Machine-learning estimates.

[ML-r2SCAN] a-AlTaLaSiOx (Al:Ta:La:Si = 64:24:8:4) (remark: a learned potential made the glass): energy of formation per atom = -3.13 eV per atom
[ML-r²SCAN+rVV10 with HSE06 band edges] Li3P (10-10) covered by Pt (111), coincidence cell 3 (remark: this method failed a lab check): n-type SBH = 0.19 eV
[ML-r²SCAN+rVV10 with HSE06 band edges] Zn (0001) deposited on NaTaO3 (010): n-type SBH = 0.45 eV
[ML-HSE06 + spin-orbit coupling] In0.0625Ga0.9375N/Al0.75Ga0.25N on GaN(0001) (remark: this method failed a lab check): valence band offset ΔEv (positive if lower in the second layer) = 0.50 eV
[ML-GW (G₀W₀@r²SCAN)] Mn(SeO4)(OH) [P-1]: predicted band gap = 2.95 eV
[ML-HSE06] Mg7Zn2O9(12-2) slab [P-1], from the bulk band edges: ionization potential = 5.86 eV
[ML-r²SCAN+rVV10] Mo2CuAs2O10(001) slab [C2]: ionization potential = 6.66 eV
[ML-r²SCAN+rVV10 with HSE06 band edges] ZrSe3 (001) covered by LaGa2 (0001) (remark: this method failed a lab check): n-type SBH = -0.09 eV
[ML-r²SCAN+rVV10 with HSE06 band edges] Pb (111) deposited on MgO (001): n-type SBH = 3.71 eV
[ML-PBEsol] Pd2Ta(100) slab [Immm]: E_vac − EF = 4.91 eV
[ML-r²SCAN+rVV10 with HSE06 band edges] GaP (110)/Rb2SnCl6 (100) heterojunction: valence band offset ΔEv (positive if lower in the substrate) = 2.13 eV
[ML-r²SCAN with HSE06 band edges] MgCu2 on AlGaN2(000-1) (remark: this method failed a lab check): n-type SBH = 2.09 eV
[ML-r²SCAN with HSE06 band edges] NbZrPbAgO6 [P21], silver-site dysprosium (remark: further charges may be stable; 4f levels left out): (0/-) CTL above the VBM = 3.23 eV
[ML-r²SCAN+rVV10 with HSE06 band edges] CuZn (110) deposited on Mg-ended KMgF3 (001): n-type SBH = 4.78 eV
[ML-r2SCAN] Rh8Mg3Hf4Lu [P-1]: shear modulus G = 63 GPa
[an ML model of a dielectric-dependent hybrid + spin-orbit coupling] β-Al0.5In0.25Ga1.25O3/β-Al1.25In0.5Ga0.25O3 heterojunction, coherently strained to (001)-oriented β-Al0.25Ga1.75O3 (remark: this method failed a lab check): conduction band offset ΔEc (positive if lower in the first layer) = 0.23 eV
[ML-r2SCAN] InRh3Fe2 [Cmmm]: formation energy = -0.29 eV per atom
[ML-r²SCAN+rVV10] Pm-3m HoTl(111) on P4/mmm NbRu(101) (remark: this method failed a lab check): interface separation energy = 2.91 J m-2
[ML-r²SCAN+rVV10] amorphous Ga13Al21Si7Te59 (remark: a learned potential made the glass): ΔE_form = -0.27 eV per atom
[ML-r2SCAN] Zn18Hf3Ge2S28 [P6_3/mmc]: shear modulus G = 30.4 GPa
[ML-r²SCAN+rVV10] La3AsSeS [P3m1]: predicted band gap = 0.00 eV
[ML-r2SCAN] Ru [P63/mmc], dilute Fe solute: dissolution energy from the elemental solute = 0.42 eV
[ML-r2SCAN] MoZrBC [Cmcm]: direction-averaged coefficient of linear thermal expansion (CLTE) at room temperature = 5.7 ×10⁻⁶ K⁻¹
[ML-r²SCAN with HSE06 band edges] RuB2/CdS (0001) Schottky junction (remark: this method failed a lab check): n-type SBH = 0.02 eV
[ML-r²SCAN with hybrid band edges] HfTiO4 on a GaAs substrate (remark: a learned potential made the glass; this method failed a lab check): CBO (insulator relative to the semiconductor) = 1.09 eV
[ML-r²SCAN+rVV10 with HSE06 band edges] Pnma GdGaO3(001) on P63/mmc BN(0001) (remark: 4f levels left out): valence band offset ΔEv (positive if lower in the substrate) = -0.66 eV
[ML-r2SCAN] BaSrCa10O12 [C2/m] (remark: without LO-TO splitting): highest Γ-point phonon frequency = 512 cm-1
[ML-r2SCAN] Ga3InBa4Br20 [Pna2_1]: hole effective mass mh* = 11.7 m_e
[ML-r²SCAN+rVV10 with HSE06 band edges] LiBr (100) covered by HfC (100) (remark: this method failed a lab check): n-type SBH = 3.24 eV
[ML-HSE06 + spin-orbit coupling] InAs/AlxGa1−xSb (x = 0.9375) heterojunction, coherently strained to (001)-oriented In0.6875Ga0.3125As (remark: this method failed a lab check): valence band offset ΔEv (positive if lower in the second layer) = -0.33 eV
[an ML model of the study of a defect (r²SCAN, against HSE06's band edges)] Dy5Si2BO13 [P2_1/m], K_{i} defect (remark: further charges may be stable): formation energy of the defect with the Fermi level at mid-gap, under growth conditions that favour it = 4.39 eV
[ML-r²SCAN+rVV10] Al2InAs3 [Cc], Al–In exchange defect, charge: 0: total energy change on exchanging the positions of two nearby atoms = 0.01 eV